NbAuAl [Fmmm] | ML-r2SCAN | shear modulus μ: 71 GPa